At the ML-r2SCAN+rVV10 level, tetragonal CdSe₂ (P4̄2₁m) shows a bulk modulus of 36 GPa.

According to ML-RPBE, a (111)-oriented surface of cubic MgCr₄S₈ (F4̄3m) has an adsorption energy of H by RPBE of -0.2 eV.

At the ML-r2SCAN with HSE06 band edges level, V_Si in monoclinic SrThSiO₅ (C2/c) (Δμ at the growth limit of lowest defect ΔHf) (remark: further charges may be stable) shows a formation energy with Fermi level in mid gap of 3.2 eV.

According to ML-r2SCAN with HSE06's shift, amorphous Ni61Al39 oxide (remark: a learned potential made the glass; this method failed a lab check) has an estimated Tauc gap of 4.2 eV.

At the ML-r2SCAN level, a film of Sc₅Pb₃ on InGaAs₂ (110) shows an interface energy of -1.1 J/m².

At the ML-r2SCAN+rVV10, without spin-orbit coupling, averaged at 300 K, over all directions level, RbBiPtO4 (Pbcm) shows a mean hole mass of 2.5 mₑ.

At the ML-r2SCAN level, a (101̄2)-oriented surface of hexagonal GdNi₃ (P6₃/mmc) shows a work function of 3.5 eV.

According to ML-r2SCAN, La and Ti on each other's sites in hexagonal Ti₂LaN (P6₃/mmc) (charge: 0) has an energy to exchange two nearby atoms of 2.6 eV.

According to ML-r2SCAN, Vac_V⁰ in monoclinic VRu₂Rh₈ (C2/m) (vanadium-rich environment) has a formation energy of 3.3 eV.

At the ML-r2SCAN with HSE06 band edges level, a film of Pd₂Si on 6H-SiC (0001̄) (remark: this method failed a lab check) shows an electron barrier of 1.0 eV.

At the ML-r2SCAN+D3 level, a-Ga₆Ge₈Sb₂₈S₅₈ (remark: a learned potential made the glass) shows a formation energy of -0.3 eV/atom.

According to ML-r2SCAN, V5Cu2Ni3Ru5Pt5 (Fddd) has an estimated band gap of 0.0 eV.